Machine-learning estimates, not calculations

With ML-r2SCAN+rVV10, we obtain for Pm-3m FeCo(110) on P63mc InN(11-20) (remark: this method failed a lab check: work of separation) a work of separation (WoS) of 3.19 J/m2.

Calculations on Fd-3m LaMg2(110) deposited on C2/m BaBiO3(010) with ML-r2SCAN+rVV10 (remark: this method failed a lab check: work of separation) yield a work of separation (WoS) of 3.68 J/m2.

With ML-r2SCAN+rVV10, we obtain for P63/mmc Tl(10-11) on P-3m1 La2O3(0001) (remark: this method failed a lab check: work of separation) a work of separation (WoS) of 0.46 J/m2.

With ML-r2SCAN+rVV10, we obtain for P63/mmc V2GaC(10-10) on I4/mmm In(101) a work of separation (WoS) of 1.48 J/m2.

Calculations on Fd-3m YRh2(111) on Fd-3m LaRh2(111) with ML-r2SCAN+rVV10 yield a work of separation (WoS) of 4.11 J/m2.

Calculations on P6/mmm MgB2(10-10) on P-3m1 MgO2H2(0001) with ML-r2SCAN+rVV10 (remark: this method failed a lab check: work of separation) yield a work of separation (WoS) of 0.56 J/m2.

Calculations on Pm-3m AuZn(110) deposited on Pm-3m LiTl(110) with ML-r2SCAN+rVV10 yield a work of separation (WoS) of 1.6 J/m2.

Calculations on P4/nmm ZrSiS(001) deposited on Pnma Cr3C(001) with ML-r2SCAN+rVV10 yield a work of separation (WoS) of 2.69 J/m2.